A neutral Ag vacancy in AgTeP4O12 (space group P-1) (Ag-rich) was studied in ML-r²SCAN, where its E_form equals 2.24 eV.

Within ML-r²SCAN, a neutral N vacancy (V_N) in triclinic SrLi3SiO3N (space group No. 2) (N-rich) is found to have an E_form of 5.04 eV.